All values below are estimates from a machine-learned model of what the named method would give, not calculations or measurements. Some random noise has been added.

Evaluating the work of separation (relaxed separated slabs minus the joined interface, per unit area, with the impurity on its preferred side) for a layer of Nb (110) on a substrate of La₂O₃ (0001) with 5.3 atoms of O per square nanometre sandwiched between them (remark: this method failed a lab check: a work of adhesion's change between two substrates) with ML-predicted r²SCAN+rVV10 gives 1.5 J m⁻².
With ML-predicted r2SCAN, the relaxed work of separation (impurity left on the energetically preferred surface) for MoN-terminated MoN (112̄0) coated with Bi (0001), with C impurities at 1.1e15 cm⁻² at the boundary (remark: not checked against measurements) is about 0.5 J m⁻².
As for Re (0001) on VB (111) with 2.9 atoms/nm² of Cl between them (remark: not checked against measurements), the relaxed separation energy per unit area with ML-predicted r2SCAN comes out at 2.0 J m⁻².
For the Cr (110)/YOF (0001) interface after the addition of 1.0e15 atoms/cm² of F (remark: this method failed a lab check: a work of adhesion's change between two substrates), ML-predicted r²SCAN+rVV10 gives the relaxed work of separation as 0.4 J m⁻².
Q: What is the ML-predicted r²SCAN+rVV10 work of separation for Ag (111)/MoSi₂ (001) with H at 0.46 monolayer coverage between film and substrate (remark: this method has passed no lab check, and failed one on pairs that react)? A: about 1.5 J m⁻².
For CeO₂ (111) covered first with 3.9e14 O atoms per square centimetre and then with Co (0001) (remark: this method failed a lab check: a work of adhesion's change between two substrates), we find the ML-predicted r²SCAN+rVV10 relaxed adhesion energy (work per area to split the interface, minimized over which surface keeps the impurity) to be about 1.0 J m⁻².
Estimated work of separation (relaxed, with the impurity staying on whichever surface gives the lower energy) for AgMg (110) on Mg-terminated MgB₂ (0001) with H at 13.4 atoms per nm² between them (remark: this method has passed no lab check, and failed one on pairs that react) (ML-predicted r²SCAN+rVV10): about 1.2 J m⁻².
We report the ML-predicted r²SCAN+rVV10 work of separation (relaxed separated slabs minus the joined interface, per unit area, with the impurity on its preferred side) for a film of In (101) on BaF₂ (111) with 10.6 atoms/nm² of Ti at the interface (remark: this method failed a lab check: a work of adhesion's change between two substrates) as about 1.5 J m⁻².
For Au (111) on Mo-terminated MoB₂ (0001) with 9.1 Ti atoms per square nanometre trapped beneath the film (remark: not checked against measurements), the relaxed film-substrate work of separation at the ML-predicted r2SCAN level of theory is 3.6 J m⁻².
